All values below are estimates from a machine-learned model of what the named method would give, not calculations or measurements. Some random noise has been added.

If you need the relaxed work of separation for the Co(0001)-on-rhombohedral oxyfluoride-type YOF(0001) interface carrying Al at a dose of 5.4e14 cm^-2 (remark: this method failed a lab check: a work of adhesion's change between two substrates), estimated r2SCAN+rVV10 gives 0.67 J/m2.
Note that the estimated HSE06 total cluster binding energy for the vacancy-dopant cluster SeSV in Ge (remark: all defects neutral) is 4.04 eV.
For the first-neighbour pair formed by one Mn atom in place of a host Si atom and an extra Zr atom between lattice sites in Si (Fd-3m), the estimated HSE06 pair dissociation energy (energy needed to split the neutral pair into isolated neutral defects) is about 2.4 eV.
This section concerns an extra Li atom between lattice sites held at the Al4V cluster in Ge, whose trap binding energy (last interstitial only, all species neutral, positive if trapped) in estimated HSE06 is about 1.0 eV.
